CaNiRhO$_{4}$ (C2/c, #15) by ML-DFT (r2SCAN) → predicted band gap 0.0 eV
Pr3ZrMn9O21 (P1) by ML-r²SCAN+U (remark: 4f levels left out) → predicted band gap 0.6 eV
Ca$_{2}$La$_{5}$YIn$_{6}$S$_{10}$ (P4/mmm, #123) by ML-r²SCAN+rVV10 → predicted band gap 0.0 eV
Ce$_{5}$S$_{3}$ (C2, #5) by ML-DFT (r2SCAN) → predicted band gap 0.0 eV
Hf$_{2}$DyTa$_{2}$Fe$_{2}$Os$_{5}$Ir$_{3}$Al$_{5}$ (C2, #5) by ML-DFT (r2SCAN) (remark: 4f levels left out) → predicted band gap 0.2 eV
Al(OH)S (P3m1, #156) by ML-DFT (r2SCAN) → predicted band gap 4.1 eV
TlP$_{3}$O$_{9}$ (Cc, #9) by ML-r²SCAN+U → predicted band gap 3.3 eV
Ca$_{3}$Y$_{3}$Si$_{2}$ (Cm, #8) by ML-DFT (r2SCAN) → predicted band gap 0.0 eV
RbTl$_{2}$VSe$_{4}$ (I$\bar{4}$2m, #121) by ML-r²SCAN+rVV10 → predicted band gap 1.6 eV
Ni$_{2}$PtSb (I4/mmm, #139) by ML-DFT (r2SCAN) → predicted band gap 0.0 eV
TiCu$_{4}$Si$_{3}$ (P4/mmm, #123) by ML-DFT (r2SCAN) → predicted band gap 0.0 eV
C$_{10}$H$_{12}$MnN$_{2}$O$_{8}$S$_{2}$ (P2$_{1}$/c, #14) by ML-r²SCAN+rVV10 → predicted band gap 1.9 eV
LiZnGaSi3S3 (C2/m) by ML-r²SCAN+rVV10 → predicted band gap 0.7 eV
Zr$_{2}$RhGe (Pmc2$_{1}$, #26) by ML-DFT (r2SCAN) → predicted band gap 0.0 eV
Sr$_{4}$Sn$_{2}$Bi$_{5}$ (P2/m, #10) by ML-r²SCAN+rVV10 → predicted band gap 0.0 eV
SrAl$_{2}$Si$_{4}$S$_{12}$ (P4/mcc, #124) by ML-r²SCAN+rVV10 → predicted band gap 3.3 eV
LaAl$_{2}$ (lanthanum dialuminide) (P6/mmm, #191) by ML-DFT (PBEsol) → predicted band gap 0.0 eV
Ti3NbV3W (R-3m) by ML-DFT (r2SCAN) → predicted band gap 0.0 eV
ScTi$_{8}$NbBi$_{2}$ (P6/mmm, #191) by ML-r²SCAN+rVV10 → predicted band gap 0.0 eV
In$_{32}$P$_{31}$Te (P$\bar{4}$3m, #215) by ML-r²SCAN+rVV10 → predicted band gap 0.0 eV
Nb$_{8}$MnSb (C2/c, #15) by ML-DFT (r2SCAN) → predicted band gap 0.0 eV
Na$_{3}$Zr$_{2}$MgN$_{6}$ (C2/m, #12) by ML-DFT (r2SCAN) → predicted band gap 0.0 eV
Rb2CaMn2AlO8 (P212121) by ML-r²SCAN+U → predicted band gap 1.4 eV
Ba2Ca4(OH)2S5 (P-1) by ML-vdW-DF3-opt2 → predicted band gap 2.6 eV